Crystal	Functional	Remark	Hole barrier from the first layer into the second layer [eV]
β-Al0.5Ga1.5O3/β-Al1.25In0.25Ga0.5O3 heterostructure, (001) orientation, at the in-plane lattice constant of β-Al0.75In0.5Ga0.75O3	an ML model of a dielectric-dependent hybrid + spin-orbit coupling	this method failed a lab check	0.3
SrZr0.75Ti0.25O3/CaSnO3 heterostructure, (001) orientation, at the in-plane lattice constant of PbTiO3	an ML model of a dielectric-dependent hybrid + spin-orbit coupling	this method failed a lab check	0.5
AgNbO3/K0.5Na0.5Ta0.25Nb0.75O3 heterostructure, (001) orientation, at the in-plane lattice constant of Ba0.5Sr0.5TiO3	an ML model of a dielectric-dependent hybrid + spin-orbit coupling	this method failed a lab check	0.8
SrTiO3/Sr0.5Pb0.5TiO3 on LaAl0.5In0.5O3(001)	an ML model of a dielectric-dependent hybrid + spin-orbit coupling	this method failed a lab check	-0.7
NaNbO3/BiGa0.25Sc0.75O3 on SrZr0.5Sn0.5O3(001)	an ML model of a dielectric-dependent hybrid + spin-orbit coupling	this method failed a lab check	-0.4
β-Al0.25In0.25Ga1.5O3/β-Al0.75In0.5Ga0.75O3 on β-Al0.5Ga1.5O3(001)	an ML model of a dielectric-dependent hybrid + spin-orbit coupling	this method failed a lab check	-0.1
Y0.5Bi0.5ScO3/NaNbO3 on LaScO3(001)	an ML model of a dielectric-dependent hybrid + spin-orbit coupling	this method failed a lab check	0.5
β-Ga2O3/β-Al1.25Ga0.75O3 heterostructure, (−201) orientation, at the in-plane lattice constant of β-Ga2O3	an ML model of a dielectric-dependent hybrid + spin-orbit coupling	this method failed a lab check	0.3
PbTi0.25Ge0.75O3/LaAl0.5Y0.5O3 heterostructure, (001) orientation, at the in-plane lattice constant of PrScO3	an ML model of a dielectric-dependent hybrid + spin-orbit coupling	this method failed a lab check	0.9
BaSnO3/BiLuO3 on SrTiO3(001)	an ML model of a dielectric-dependent hybrid + spin-orbit coupling	this method failed a lab check	-1.9
SrGeO3/Na0.5Ag0.5TaO3 heterostructure, (001) orientation, at the in-plane lattice constant of KTa0.5Nb0.5O3	an ML model of a dielectric-dependent hybrid + spin-orbit coupling	this method failed a lab check	-0.2
LaSc0.25In0.75O3/LaAlO3 heterostructure, (001) orientation, at the in-plane lattice constant of SrTiO3	an ML model of a dielectric-dependent hybrid + spin-orbit coupling	this method failed a lab check	0.2
β-Al0.25In0.25Ga1.5O3/β-AlIn0.25Ga0.75O3 heterostructure, (010) orientation, at the in-plane lattice constant of β-Al0.5Ga1.5O3	an ML model of a dielectric-dependent hybrid + spin-orbit coupling	this method failed a lab check	0.1
LaScO3/YSc0.5In0.5O3 on SrHfO3(001)	an ML model of a dielectric-dependent hybrid + spin-orbit coupling	this method failed a lab check	0.0
NaTa0.25Nb0.75O3/Y0.5Bi0.5ScO3 heterostructure, (001) orientation, at the in-plane lattice constant of NdScO3	an ML model of a dielectric-dependent hybrid + spin-orbit coupling	this method failed a lab check	-0.7
BaZr0.75Ti0.25O3/NaTaO3 heterostructure, (001) orientation, at the in-plane lattice constant of BaZr0.75Ti0.25O3	an ML model of a dielectric-dependent hybrid + spin-orbit coupling	this method failed a lab check	-0.2
β-Al0.75In0.5Ga0.75O3/β-Ga2O3 heterostructure, (001) orientation, at the in-plane lattice constant of β-Al0.75Ga1.25O3	an ML model of a dielectric-dependent hybrid + spin-orbit coupling	this method failed a lab check	0.2
β-Al1.5In0.5O3/β-Al0.5In0.5GaO3 on β-Al0.5Ga1.5O3(010)	an ML model of a dielectric-dependent hybrid + spin-orbit coupling	this method failed a lab check	-0.5
AgNbO3/LaAl0.75Lu0.25O3 heterostructure, (001) orientation, at the in-plane lattice constant of CaTiO3	an ML model of a dielectric-dependent hybrid + spin-orbit coupling	this method failed a lab check	0.7
NaSbO3/AgSbO3 heterostructure, (001) orientation, at the in-plane lattice constant of K0.5Ag0.5TaO3	an ML model of a dielectric-dependent hybrid + spin-orbit coupling	this method failed a lab check	-1.2
PbSnO3/AgTaO3 on KTa0.5Sb0.5O3(001)	an ML model of a dielectric-dependent hybrid + spin-orbit coupling	this method failed a lab check	-0.1
BaTiO3/LaAl0.5Sc0.5O3 heterostructure, (001) orientation, at the in-plane lattice constant of SrTiO3	an ML model of a dielectric-dependent hybrid + spin-orbit coupling	this method failed a lab check	0.4
β-Al0.75In0.25GaO3/β-Al1.25Ga0.75O3 heterostructure, (010) orientation, at the in-plane lattice constant of β-AlGaO3	an ML model of a dielectric-dependent hybrid + spin-orbit coupling	this method failed a lab check	0.1
β-Al0.5In0.25Ga1.25O3/β-Al1.5Ga0.5O3 heterostructure, (010) orientation, at the in-plane lattice constant of β-Ga2O3	an ML model of a dielectric-dependent hybrid + spin-orbit coupling	this method failed a lab check	0.2